Keep in mind that the ML-estimated band gap of Immm Ca5Se4S is 4.51 eV.
Cs3Ge2I7 has a room-temperature ML-estimated thermal expansion coefficient α of 33.5 10⁻⁶/K.
Product: MnNi6Se8
ML-estimated Poisson's ratio: 0.32
Example 2.3. HgH4C3SBrO3 has an ML-estimated electron affinity χ of 3.8 eV.
ZnHg3Se0.5S1.5Cl4 (RT): ML-estimated bandgap = 2.94 electron volts
entry: MgCdGe0.99Si0.01Se4 | ML-estimated band gap | 2.64 eV
Summary
ZrCdLi2Se4
ML-estimated band gap: 2.1 eV
entry: HfSSe0.85Te0.15 [P-3m1, #164] | ML-estimated band gap energy | 1.85 electron-volts